Neural-network predictions for known or invented materials (not first-principles results)

ML-r2SCAN+rVV10 shifted to the HSE06 gap gives Li3SrCd2Br9 in P-3m1 a long-wavelength refractive-index anisotropy of 0.0075.
ML-r2SCAN shifted to the HSE06 gap predicts that triclinic TmWO4I in P-1 has a long-wavelength refractive-index anisotropy of 0.130.